Calculated results with some random noise added

| formula | symmetry | system | functional | remark | result |
|---|---|---|---|---|---|
| α-Al2O3 | R-3c | Si_Al substitutional defect adjacent to Si occupying one Al site | approximate HSE06 | - | association energy for Si_Al(+1) + Si_Al(+1) → Si_Al–Si_Al(+2) -0.49 eV |
| wurtzite AlN | - | B_Al-V_N pair | approximate HSE06 | B_Al–v_N(-3) can rearrange into a lower defect; B_Al–v_N can rearrange into a lower defect | binding energy with the Fermi level at the conduction band's bottom 0.54 eV |
| Hf0.5Zr0.5O2 in hafnia's polar orthorhombic form, with Hf and Zr in alternate (001) planes | - | complex of Ga in place of one Hf atom and a Si_Hf substitution | approximate HSE06 | - | binding energy (positive if they attract) (between neutral defects) 0.76 eV |
| β-Ga2O3 | C2/m | complex of Ca substituting for Ga and Li at a Ga site | approximate HSE06 | - | binding energy with pair and constituents neutral 1.64 eV |
| β-Si3N4 | P63/m | Mg_Si-P_Si complex | approximate HSE06 | - | binding energy for Mg_Si(-2) + P_Si(-1) → Mg_Si–P_Si(-3) -0.61 eV |
| zircon-type HfSiO4 | - | one P atom in place of a host Si atom in the first coordination shell of P substituting for Si | approximate HSE06 | some electrons of P_Si–P_Si(-6) may be the host's own; P_Si–P_Si(-6) may not be converged; the host may rearrange around P_Si–P_Si(-6); some electrons of P_Si(-3) may be the host's own | binding energy (positive if they attract) (P_Si(-3) + P_Si(-3) → P_Si–P_Si(-6)) -0.73 eV |
| monoclinic ZrO2 | - | Nb-on-Zr substitution in the first coordination shell of F at a site normally held by O | approximate HSE06 | - | energy gain upon F_O(+1) + Nb_Zr(+1) → F_O–Nb_Zr(+2) -0.25 eV |
| α-quartz SiO2 | P3221 | F on O's site next to interstitial F | approximate HSE06 | F_i(+1) can rearrange into a lower defect; F_i can rearrange into a lower defect | equilibrium binding energy at the valence band's top 0.04 eV |
| germanium | - | first-neighbour pair formed by B substituting for Ge and an extra H atom between lattice sites | approximate HSE06 | - | binding energy (positive if they attract) (between neutral defects) 2.1 eV |
| antiferrodistortive SrTiO3 | - | Al on Ti's site next to a vacancy of O | approximate HSE06 | sensitive to the host's soft mode; the perfect host can distort, which the reference lacks | neutral binding energy 2.97 eV |
| HfO2 | Pca21 | F substituting for O paired with Si substituting for Hf | approximate HSE06 | - | binding energy (positive if they attract) (F_O(+1) + Si_Hf(0) → F_O–Si_Hf(+1)) 0.5 eV |
| diamond cubic Si | Fd-3m | V_Si-O_i complex | approximate HSE06 | - | binding energy for all-neutral constituents 1.5 eV |
| wurtzite GaN | P63mc | nearest-neighbour pair of Be substituting for Ga and the Be-on-Ga substitution | approximate HSE06 | - | association energy for Be_Ga(-1) + Be_Ga(-1) → Be_Ga–Be_Ga(-2) -0.64 eV |
| 4H-SiC | P63mc | nearest-neighbor pair of a C atom at an interstitial site and P at a Si site | approximate HSE06 | - | defect-pair binding energy for P_Si(+1) + C_i(0) → P_Si–C_i(+1) 0.5 eV |
| zinc-blende CdTe | - | P-on-Te substitution immediately neighbouring the V_Cd defect | approximate HSE06 | the host may rearrange around P_Te–v_Cd(+1); P_Te–v_Cd can rearrange into a lower defect; the host may rearrange around P_Te(+1) | binding energy (positive if they attract) (P_Te(+1) + v_Cd(0) → P_Te–v_Cd(+1)) 1.61 eV |
| SiGe, ordered as zinc blende (the real alloy is random) | - | P occupying one Si site and a single Si vacancy side by side | approximate HSE06 | P_Si–v_Si can rearrange into a lower defect; P_Si(+1) can rearrange into a lower defect | E_B (neutral) 1.08 eV |
| In0.5Ga0.5As, with In and Ga in alternate (001) planes (the real alloy is mostly random) | - | 1NN complex of a single Sn atom replacing In with a single Si atom replacing In | approximate HSE06 | - | equilibrium binding energy at the conduction band's bottom -0.57 eV |
| zinc-blende ZnTe | - | N_Te-N_Te complex | approximate HSE06 | - | energy lowering upon pairing, N_Te(-1) + N_Te(-1) → N_Te–N_Te(-2) -0.56 eV |
| cuprite Cu2O | - | vacancy on the O sublattice in the first coordination shell of an interstitial H atom | approximate HSE06 | the atom fills the vacancy | pair binding energy for a Fermi level at the valence band's top 0.88 eV |
| cubic InP | F-43m | Be on the In site paired with Sn substituting for In | approximate HSE06 | - | binding energy evaluated at the valence band's top 0.41 eV |
| zinc-blende GaAs | F-43m | As_Ga-S_As pair | approximate HSE06 | - | binding energy for all-neutral constituents 1.12 eV |
| crystalline InGaZnO4, with Ga and Zn ordered in rows | - | nearest-neighbor pair of Si at a Ga site and substitutional Li on the Zn sublattice | approximate HSE06 | - | binding energy (positive if they attract) (Li_Zn(0) + Si_Ga(+1) → Li_Zn–Si_Ga(+1)) 0.31 eV |
| 2H-MoS2 | - | V_Mo-V_S complex | approximate HSE06 | v_Mo–v_S(-3) may not be converged | pair binding energy at total charge -3 1.15 eV |
| litharge-type SnO | - | Ga-on-Sn substitution immediately neighbouring K on the Sn sublattice | approximate HSE06 | - | neutral complex dissociation energy 0.44 eV |
| tungstenite (WS2) | P63/mmc | single S vacancy adjacent to a vacant S site | approximate HSE06 | - | neutral-state association energy -0.43 eV |
| BN | F-43m | nearest-neighbour configuration of C substituting for N and C substituting for B | approximate HSE06 | - | neutral complex dissociation energy 6.78 eV |
| fluorite CaF2 | - | F interstitial next to a single Ca vacancy | approximate HSE06 | the host may rearrange around v_Ca(0) | reaction energy gain for v_Ca(0) + F_i(0) → v_Ca–F_i(0) 1.13 eV |
| wurtzite ZnO | P63mc | Si at a site normally held by Zn adjacent to Li on the Zn sublattice | approximate HSE06 | Li_Zn probably holds its hole too weakly here | binding energy (attraction positive) for Li_Zn(-1) + Si_Zn(+2) → Li_Zn–Si_Zn(+1) 1.49 eV |
| hexagonal GeO2 | - | complex of substitutional silicon on the germanium sublattice and silicon at a germanium site | approximate HSE06 | - | pair binding energy (Si_Ge(0) + Si_Ge(0) → Si_Ge–Si_Ge(0)) -0.39 eV |